{"formula": "Pr2GeO4Te", "sg": "Pbcm", "xc": "ML-r2SCAN", "remark": "4f levels left out", "predicted spin-orbit-corrected direct band-gap energy [eV]": 2.00}
{"formula": "Au3Bi2", "sg": "Fdd2", "xc": "ML-r2SCAN", "Im ε_inter at ħω = 0.5 eV": 87}
{"formula": "Y5O4(TeO3)2Br3", "sg": "C2/m", "case": "at 300 K", "xc": "ML-r2SCAN", "tunnelling contribution as a percentage of thermal conductivity": 29.9}
{"formula": "HfZrSc2Ga4O13", "sg": "Cmc21", "xc": "ML-r2SCAN", "index of refraction (n)": 2.00}